Crystal  Symmetry  Method  Predicted electronic band gap [eV]
monoclinic cesium zinc titanium oxide (Cs2ZnTiO4)  Pm  ML-HSE06  5.18